Machine-learning estimates, not calculations

Formula  Symmetry  System  Theory  Remark  Result
CoSi2  Fm-3m  Pd migration by the vacancy mechanism, fluorite-type, on Si's site, paired with a vacancy of Si  estimated r²SCAN  -  migration barrier 1.78 eV
hafnium silicate (HfSiO4)  I41/amd  vacancy-mediated P diffusion on the O sublattice, zircon-type, q=-1  ML-estimated r²SCAN  -  migration barrier 3.94 eV
zinc-blende AlAs  F-43m  Hf on Al's site next to Mo on Al's site  ML-estimated HSE  -  binding energy of the complex for (Hf_Al-Mo_Al)^{-} formed from Hf_Al^{0} + Mo_Al^{-} (> 0 is attractive) 0.51 eV
α-tin monoxide  P4/nmm  Mg-Si pair (Mg_Sn–Si_Sn)  surrogate HSE  shallow levels aren't counted  charge-state transition level (0/2-) referenced to the VBM 0.51 eV
4H-silicon carbide  -  Ag-S pair (Ag_Si–S_C)  surrogate HSE  shallow levels aren't counted  charge-state transition level (+/0) referenced to the VBM 0.72 eV
ordered In0.5Ga0.5As  P-4m2  interstitial Be (Be_i) diffusion, ordered zinc-blende, q=0  estimated r²SCAN  -  migration barrier 0.88 eV
diamond-cubic Ge  Fd-3m  vacancy of Ge next to interstitial Cr  ML-estimated HSE  -  binding energy of the complex for (V_Ge-Cr_i)^{-} formed from V_Ge^{2-} + Cr_i^{+} (> 0 is attractive) 2.52 eV
beta-gallium(III) oxide  -  Mg-Mo pair (Mg_Ga–Mo_Ga)  surrogate HSE  shallow levels aren't counted  charge-state transition level (+/0) referenced to the VBM 2.45 eV
zinc-blende GaP  F-43m  S on P's site next to interstitial Li  surrogate HSE  shallow levels aren't counted  charge-state transition level (2+/0) referenced to the VBM 2.05 eV
gallium nitride (GaN)  -  interstitial Ge (Ge_i) diffusion, q=0  ML-predicted r²SCAN  -  migration barrier 1.21 eV
cubic Sc2O3  Ia-3  W on Sc's site next to interstitial Sc  surrogate HSE  -  binding energy of the complex for neutral defects (> 0 is attractive) 2.96 eV
sapphire (aluminum oxide)  -  Ca-In pair (Ca_Al–In_Al)  ML-estimated HSE  -  binding energy of the complex for neutral defects (> 0 is attractive) 0.15 eV
ordered Si0.5Ge0.5  F-43m  interstitial C (C_i) diffusion, ordered zinc-blende, q=-1  surrogate r²SCAN  -  migration barrier 0.7 eV
sinoite (disilicon dinitride oxide)  -  Sc-Te pair (Sc_Si–Te_O)  ML-estimated HSE  -  binding energy of the complex for Fermi level at the conduction band minimum (> 0 is attractive) -0.43 eV
monoclinic zirconium dioxide  -  Ge-Li pair (Ge_Zr–Li_i)  estimated HSE  -  binding energy of the complex for neutral defects (> 0 is attractive) 1.79 eV
wurtzite AlN  P63mc  Fe on Al's site next to interstitial Co  ML-predicted HSE  -  binding energy of the complex for Fermi level at the valence band maximum (> 0 is attractive) -0.23 eV
gallium antimonide (GaSb)  -  interstitial B (B_i) diffusion, q=-1  surrogate r²SCAN  -  migration barrier 0.71 eV
wurtzite beryllium oxide  -  C-Sr pair (C_O–Sr_Be)  ML-HSE  shallow levels aren't counted  charge-state transition level (-/2-) referenced to the VBM 5.14 eV
cubic diamond (carbon)  -  Al-Se pair (Al_C–Se_C)  ML-predicted HSE  -  binding energy of the complex for (Al_C-Se_C)^{+} formed from Al_C^{-} + Se_C^{2+} (> 0 is attractive) 2.48 eV
zinc telluride (ZnTe)  -  vacancy-mediated Nb diffusion on the Zn sublattice, q=-1  ML-estimated r²SCAN  -  migration barrier 1.54 eV
boron nitride (BN)  F-43m  vacancy-mediated Se diffusion on the N sublattice, zinc-blende, q=0  ML-estimated r²SCAN  -  migration barrier 7.64 eV
2H-WSe2  P63/mmc  P on Se's site next to Ti on W's site  surrogate HSE  -  binding energy of the complex for (P_Se-Ti_W)^{2-} formed from P_Se^{-} + Ti_W^{-} (> 0 is attractive) -0.5 eV
cubic indium(III) oxide  -  Be-Hf pair (Be_In–Hf_In)  surrogate HSE  shallow levels aren't counted  charge-state transition level (+/0) referenced to the VBM 0.82 eV
zircon-type ZrSiO4  -  K-Mn pair (K_Si–Mn_Si)  ML-HSE  shallow levels aren't counted  charge-state transition level (3+/2+) referenced to the VBM 0.38 eV